compound	space group	case	method	remark	result
Ca2MnTeO6(001) surface	No. 14	-	an ML model of the study of adsorption in HSE06+D4 (starting from r²SCAN's structures)	-	E_ads of OH (HSE06+D4) -0.2 eV
BaAuScTe3 (barium gold scandium telluride)	No. 11	-	ML-HSE	-	predicted energy gap 0.6 eV
ordered Ca0.5Sr0.5TiO3	No. 107	-	ML-r²SCAN	-	effective mass of electrons 0.8 m_e
BiTeAt	No. 2	-	ML-r²SCAN+D4	-	average lattice thermal conductivity κL at 300 K without isotope scattering (Boltzmann transport equation, r2SCAN) 0.7 W m-1 K-1
a-Al2O3–TiO2–SiO2 (40.8 mol% Al2O3, 52.1 mol% TiO2, 7 mol% SiO2)	-	-	ML-HSE	a learned potential made the glass	predicted band gap including tail states 4.3 eV
ZrCu2Ag2Se4	P-43m	temperature: 300	ML-r²SCAN	-	average lattice thermal conductivity κL at 300 K without isotope scattering (Boltzmann transport equation, r2SCAN) 1.1 W m-1 K-1
Tl3CdCl5	C2/m	-	ML-r²SCAN+rVV10	-	hole effective mass 1.3 m_e
wurtz-stannite Cu2MgSiSe4	-	Cu interstitial migration, ion charge: 1, path: the easiest	ML-HSE06 on a learned potential's paths	-	migration energy barrier 0.2 eV